Calculated results with some random noise added

Q: What does approximate HSE06 give for substitutional F on the O sublattice next to Y at a Hf site in m-HfO2?
A: The transition level above valence band (0/-1) is 5.75 eV.

Task: estimate the approximate HSE06 result for a V_O vacancy in bixbyite Y2O3.
Answer: thermodynamic charge transition level (+1/0) from the valence band 3.73 eV

Task: estimate the approximate HSE06 result for Si in place of one B atom paired with the B vacancy in c-BN.
Answer: energy of the 0/-1 transition above the valence band top 2.11 eV

Q: What does approximate HSE06 give for Hf on Ga's site next to a vacancy of Ga in β-Ga2O3 in C2/m (remark: Hf_Ga–v_Ga can rearrange into a lower defect)?
A: The position of the 0/-2 level above the VBM is 2.17 eV.

Q: What does approximate HSE06 give for the nearest-neighbour configuration of a single O atom replacing S and the W monovacancy in 2H-WS2 in P63/mmc?
A: The transition level above valence band (0/-1) is -0.14 eV.

Q: What does approximate HSE06 give for Ga on In's site next to a vacancy of In in bixbyite In2O3?
A: The E(0/-1) − E_VBM is 2.33 eV.

Q: What does approximate HSE06 give for substitutional tungsten on the hafnium sublattice paired with a missing oxygen atom in Hf0.5Zr0.5O2 in hafnia's polar orthorhombic form, with Hf and Zr in alternate (001) planes (remark: some electrons of W_Hf–v_O(-3) may be the host's own)?
A: The location of ε(-2/-3) above the valence band edge is 5.12 eV.

Task: estimate the approximate HSE06 result for one Mg atom in place of a host Ga atom in the first coordination shell of Mg occupying one Ga site in zinc-blende GaP.
Answer: ε(-1/-2) above the valence band maximum 0.24 eV

Task: estimate the approximate HSE06 result for a complex of F substituting for O and a missing O atom in monoclinic ZrO2.
Answer: (+3/+2) level measured from the valence band maximum 3.5 eV

Task: estimate the approximate HSE06 result for Mg substituting for Si paired with an extra Cu atom between lattice sites at nearest-neighbour distance in α-quartz SiO2 (remark: Mg_Si–Cu_i(+1) can rearrange into a lower defect; Mg_Si–Cu_i(0) can rearrange into a lower defect; Mg_Si–Cu_i can rearrange into a lower defect).
Answer: transition level above valence band (+1/0) 1.72 eV

Q: What does approximate HSE06 give for the nearest-neighbour pair of the Si vacancy and a vacant Si site in 3C-SiC (remark: v_Si–v_Si(0) can rearrange into a lower defect; v_Si–v_Si(-2) can rearrange into a lower defect)?
A: The 0/-2 level, VBM-referenced is 2.19 eV.

Task: estimate the approximate HSE06 result for Cd occupying one Ga site directly beside substitutional Mn on the Ga site in wurtzite GaN.
Answer: ε(+1/0) − E_V 0.74 eV

Task: estimate the approximate HSE06 result for a nearest-neighbor pair of a Zn atom occupying a Si site and Sn replacing a Si atom in diamond cubic Si in Fd-3m.
Answer: (-1/-2) level measured from the valence band maximum 0.66 eV

Q: What does approximate HSE06 give for a vacancy on the Zr site in zircon, ZrSiO4 (remark: the host may rearrange around v_Zr(+1); a lower state of v_Zr(+1) may be missing; the host may rearrange around v_Zr(0))?
A: The +1/0 level, VBM-referenced is 0.9 eV.

Task: estimate the approximate HSE06 result for the B_Si-V_Si complex in zinc-blende SiGe in F-43m (an ordered alloy) (remark: B_Si–v_Si(-3) can rearrange into a lower defect; B_Si–v_Si can rearrange into a lower defect).
Answer: -2/-3 charge-state transition energy above the VBM 0.43 eV

Task: estimate the approximate HSE06 result for the N-on-O substitution as a nearest neighbour of a vacancy on the O sublattice in InGaZnO4 in P2/m (an ordered alloy).
Answer: +2/+1 charge-state transition energy above the VBM 1.27 eV

Q: What does approximate HSE06 give for the 1NN complex of a vacant As site with Si on the Al sublattice in zinc-blende AlAs (remark: Si_Al–v_As(-2) can rearrange into a lower defect; Si_Al–v_As can rearrange into a lower defect; at or just beyond a band edge in HSE06)?
A: The transition level above valence band (-1/-2) is 2.29 eV.

Q: What does approximate HSE06 give for Al at a La site paired with a vacancy on the La site in hexagonal La2O3 (remark: the host may rearrange around Al_La–v_La(-1); Al_La–v_La can rearrange into a lower defect)?
A: The transition level for -1/-3 relative to the VBM is 1.48 eV.

Task: estimate the approximate HSE06 result for the nearest-neighbour configuration of the H_i defect and Ca substituting for Al in wurtzite AlN in P63mc.
Answer: energy of the 0/-2 transition above the valence band top 3.97 eV